# Neural-network predictions for possibly hypothetical materials

Crystal	Space group	System	Functional	E_vac − E_VBM [eV]
C6H6KNaO7	P-1	(001) surface, from the bulk band edges	ML-r2SCAN+rVV10	5.8
MgZn3O4	P63mc	(10-10) surface, from the bulk band edges	ML-HSE06	7.0